According to ML-r²SCAN, without spin-orbit coupling, over all directions, Ho2(SO4)3 [C2] has a CBM effective mass of 2.5 m0.

At the ML-PBEsol level, a neutral S monovacancy (V(S)) in LuUS2 [R-3m] (sulfur chemical potential at its upper limit) shows an energy of formation of 4.9 eV.